| Compound | Symmetry | Case | Functional | Remark | Result |
|---|---|---|---|---|---|
| HfPdSn(110) (F-43m) with a Nb3Al2C(110) (P4_132) overlayer | - | - | ML-r2SCAN+rVV10 with HSE06 band edges | this method failed a lab check | E_c − E_F at the interface 0.3 eV |
| RbAg3S2 | Fd-3m | - | ML-r²SCAN | - | effective mass of holes 1.4 m_e |
| Sc2CuAu | P4/mmm | (111) facet | ML-RPBE | - | ΔE_H (RPBE) -0.6 eV |
| K2Mn6Si4O15 | P2/c | Va_K defect | ML-HSE06 | further charges may be stable | trap level E_t − E_v (0/−) 0.6 eV |